Machine-learning estimates for real and hypothetical materials.

Mg3Pt on an amorphous hafnium silicate substrate was studied in ML-r2SCAN (remark: a learned potential made the glass; this method failed a lab check), where its effective work function equals 3.7 eV. Within ML-r2SCAN, Nb3In on Si(001) is found to have an interface energy of 0.3 J/m². Within ML-r2SCAN, In and Ti on each other's sites in Y5Ti2In4 in Pbam (charge: 0) is found to have an energy to exchange two nearby atoms of 0.9 eV. Within ML-r2SCAN+rVV10, trigonal Co7Cu4Se12Zn in P3m1 is found to have a shear modulus of 35 GPa. Zr5Ga2Al in I4/mcm was studied in ML-r2SCAN, where its formation energy equals -0.5 eV per atom. a fluorite calcium fluoride (110)/perovskite gadolinium chromite (001) stack was studied in ML-r2SCAN+rVV10 with HSE06 band edges (remark: 4f levels left out), where its valence offset (film less substrate) equals -4.2 eV. orthorhombic B5C4N5O2 in Pmmn was studied in ML-r2SCAN, where its hole mass equals 0.7 m_e. Within ML-r2SCAN with HSE06 band edges, ZrIr2 on AlAs(110) (remark: this method failed a lab check) is found to have an electron barrier of 0.7 eV. Within ML-r2SCAN+rVV10 with HSE06 band edges, cubic silver phosphate (100) with a hexagonal zirconium(10-10) overlayer (remark: this method failed a lab check) is found to have an electron barrier of 0.0 eV. Within ML-r2SCAN, the (0001) surface of K3LuNb2O8 in P-3m1 is found to have an ionization potential of 6.5 eV. Within ML-r2SCAN with HSE06's shift, B0.48Si0.32Na0.2O1.46 glass (remark: a learned potential made the glass; this method failed a lab check) is found to have a predicted Tauc gap of 7.1 eV. Within ML-r2SCAN, orthorhombic Al12Ba8Li5Pd10 in Pma2 is found to have a predicted band gap of 0.0 eV. cubic Br6PdRb2 in Fm-3m was studied in ML-r2SCAN+rVV10, where its mean electron effective mass equals 0.4 electron masses. tetragonal copper aluminum disulfide (110) with a tetragonal tungsten disilicide (110) overlayer was studied in ML-r2SCAN+rVV10 with HSE06 band edges (remark: this method failed a lab check), where its electron barrier equals 1.7 eV. Within ML-r2SCAN, Al3Ir on an amorphous hafnium oxide substrate, with 7 O/nm² at the interface (remark: a learned potential made the glass) is found to have a unrelaxed work of separation of 3.3 J/m². the junction between InAlN (In content 6.25%) and In0.125Al0.75Ga0.125N, strained to Al0.3125Ga0.6875N (0001) was studied in ML-HSE06 with spin–orbit coupling (remark: this method failed a lab check), where its electron barrier from the first layer into the second equals -0.5 eV. Tl2Fe3Co2I2Cl10 in P1 was studied in ML-r2SCAN+U+rVV10, where its hole mass equals 10 m_e. Within ML-r2SCAN, orthorhombic O3PbZr in Cmc2_1 (temperature: 300) is found to have a mean lattice thermal conductivity with one isotope of each element at 300 K by the Boltzmann equation in r2SCAN of 2.2 W/(m K). MAX-phase V2GaC(0001) on an orthorhombic nickel germanide (001) substrate was studied in ML-r2SCAN+rVV10 (remark: this method failed a lab check), where its work of separation equals 3.9 J/m². monoclinic Cl6KTa in C2/c was studied in ML-r2SCAN+rVV10 (remark: without LO-TO splitting), where its highest zone-center phonon frequency equals 369 cm⁻¹. Within ML-r2SCAN, BaTi(AsO4)2 in C2/m is found to have a hole mass of 3.2 m_e. Within ML-r2SCAN+rVV10, cubic rubidium bromide (110) on a tetragonal tin(IV) fluoride (001) substrate (remark: this method failed a lab check) is found to have a work of separation of 0.2 J/m². Within ML-r2SCAN, crystalline Hf3WC4 on an amorphous alumina substrate, with 7 O/nm² at the interface (remark: a learned potential made the glass) is found to have a unrelaxed work of separation of 1.9 J/m². monoclinic Co2SbTe3 in Pm was studied in ML-r2SCAN, where its plasma frequency equals 2.9 eV.